Machine-learning estimates, not calculations

- polar orthorhombic HfO2 (space group Pca21), complex of the Hf vacancy and a Mn atom at an interstitial site: surrogate HSE06 Fermi-level-dependent binding energy at mid-gap 3.94 eV
- silicon, interstitial Fe next to interstitial Ni: surrogate HSE06 binding energy (positive if they attract) (Fermi level at mid-gap) 0.18 eV
- wurtzite GaN (space group P63mc), zinc in place of one gallium atom beside silver on the gallium site: ML-predicted HSE06 binding energy (positive if they attract) (Fermi level at the valence band's top) 0.49 eV
- monoclinic ZrO2, Ni_i interstitial beside an Al atom occupying a Zr site: ML-predicted HSE06 binding energy (positive if they attract) (Al_Zr(0) + Ni_i(+3) → Al_Zr–Ni_i(+3)) 1.23 eV
- 4H-SiC (space group P63mc), As replacing a C atom next to O replacing a C atom: ML-estimated HSE06 binding energy (positive if they attract) (As_C(+1) + O_C(0) → As_C–O_C(+1)) 1.06 eV